HfSi(001) (Pnma) on TiRu(100) (Pm-3m), fit 4 | ML-r2SCAN+rVV10 (remark: this method failed a lab check) | work of separation 4.44 J m-2
amorphous Si60La21B19 oxynitride with 11% N | ML-r2SCAN+rVV10 (remark: a learned potential made the glass) | energy of formation from the elements -2.85 eV/atom
ErNi2ScO5 in P21/c | ML-r2SCAN+U | formation energy from the elements -2.73 eV/atom
NdPdSn in Pnma, (001) surface | ML-r2SCAN | workfunction 3.54 eV
KDy(CO$_{3}$)$_{2}$ in C2/c, #15 | ML-r2SCAN | total (electronic + ionic) dielectric constant 7.5
molybdenum oxide (MoO$_{3}$) in P6/mmm, #191, (20-21)-oriented surface | ML-r2SCAN | surface formation energy 0.38 J m-2
Mg2GaNbO6 in R3 | ML-r2SCAN | m$_{e}$* 2.58 m_0
CdS(0001) covered by HfNi$_{2}$Si$_{2}$ | ML-r2SCAN with HSE06 band edges (remark: this method failed a lab check) | n-type barrier height -0.15 eV